# Surrogate-model predictions

1. melt-quenched amorphous Se-Ge-Te-Si (27 at.% Ge, 13 at.% Te and 12 at.% Si, balance Se): an ML model of a learned potential density 4.2 g cm⁻³
2. amorphous Ge6Sb17Se48S29: an ML model of a learned potential density 4.1 g cm⁻³
3. melt-quenched amorphous SiLaON (28.6 at.% Si, 10 at.% La, 39.9 at.% O and 21.5 at.% N): an ML model of a learned potential density 3.8 g cm⁻³
4. non-crystalline La-doped SiO2 (17 cation % La): an ML model of a learned potential density 2.9 g cm⁻³
5. melt-quenched amorphous aluminum magnesium titanium oxide (Al0.59Mg0.33Ti0.08O1.375): an ML model of a learned potential density 3.0 g cm⁻³
6. melt-quenched amorphous Se-Te-Sb-Si (19 at.% Te, 10 at.% Sb and 4 at.% Si, balance Se): an ML model of a learned potential density 4.7 g cm⁻³
7. melt-quenched amorphous Te-As (23 at.% As, balance Te): an ML model of a learned potential density 5.6 g cm⁻³
8. melt-quenched amorphous SiScON (26.2 at.% Si, 9.7 at.% Sc, 58.3 at.% O and 5.8 at.% N): an ML model of a learned potential density 2.6 g cm⁻³
9. amorphous Mg60Si40 oxynitride with 9% N: an ML model of a learned potential density 2.8 g cm⁻³
10. amorphous Si83Al17 oxynitride with 29% N: an ML model of a learned potential density 2.6 g cm⁻³
11. melt-quenched amorphous SiAlON (33 at.% Si, 1.7 at.% Al, 58.8 at.% O and 6.5 at.% N): an ML model of a learned potential density 2.3 g cm⁻³
12. melt-quenched amorphous S-Ge-Sb-Ga (19 at.% Ge, 13 at.% Sb and 8 at.% Ga, balance S): an ML model of a learned potential density 3.3 g cm⁻³
13. melt-quenched amorphous silicon lanthanum tantalum oxide (Si0.54La0.42Ta0.04O1.81): an ML model of a learned potential density 4.4 g cm⁻³
14. amorphous Ge14Se65Te21: an ML model of a learned potential density 4.5 g cm⁻³
15. melt-quenched amorphous aluminum silicon tantalum oxide (Al0.54Si0.36Ta0.1O1.78): an ML model of a learned potential density 3.1 g cm⁻³
16. melt-quenched amorphous SiYMgON (20.4 at.% Si, 14.3 at.% Y, 6.1 at.% Mg, 40.8 at.% O and 18.3 at.% N): an ML model of a learned potential density 3.8 g cm⁻³